Values estimated by a neural network:

ML-r2SCAN+rVV10 with HSE06 band edges run on ZrTe2–1L BiOI interface (remark: this method failed a lab check) finished: φBn = 0.18 eV
ML-DFT-r2SCAN run on SrSi2 (P6/mmm), (11-22) slab finished: vacuum work function = 3.39 eV
ML-DFT-r2SCAN run on AuIrBa2Ge (P4/nmm) finished: predicted Eg = 0.00 eV
ML-DFT-r2SCAN run on Ga3Fe2SiPt16 (P-42m) finished: shear modulus of elasticity = 80 GPa
ML-r2SCAN+rVV10 run on PdBi2–1L WSi2N4 interface finished: rigid work of separation = 0.31 J m⁻²
ML-DFT-r2SCAN run on Os3Cu6Pt3Y (Imm2), (100) slab finished: vacuum work function = 4.58 eV
ML-DFT-r2SCAN run on film of TiC on β-Ga2O3(001) finished: interfacial energy σ = -1.08 J m⁻²
ML-r2SCAN+rVV10 run on 2L-InSiTe3 (remark: this method failed a lab check) finished: W_sep = 0.260 J m⁻²
ML-DFT-HSE06 run on B6N6H10 (C2/c) finished: predicted Eg = 5.79 eV
ML-r2SCAN+rVV10 run on amorphous C37Si42N21 at 2.234 g/cm³ (remark: a learned potential made the glass) finished: Young's modulus E = 160 GPa
ML-DFT-r2SCAN run on Cu7Cd6Zn6V7 (I-4) finished: formation enthalpy = 0.04 eV per atom
ML-r2SCAN+rVV10 with HSE06 band edges run on Pu2NpNa3Te6 (Cmc21), lithium dopant on a sodium site (remark: further charges may be stable) finished: acceptor ionization energy (0/-1) = 1.20 eV
ML-r2SCAN with HSE06 band edges run on film of Y5Sn3 on SiGe(110) (remark: this method failed a lab check) finished: φBn = 0.55 eV
ML-DFT-r2SCAN run on Tm4Fe3Si7Ni7 (Fmm2), (100) slab finished: vacuum work function = 4.19 eV
ML-DFT-r2SCAN run on HfBaNaSbO6 (F-43m), (110) slab finished: ionization potential = 6.30 eV
ML-DFT-r2SCAN run on Nb2Sc3Te3Se (C2/m) finished: shear modulus of elasticity = 41.7 GPa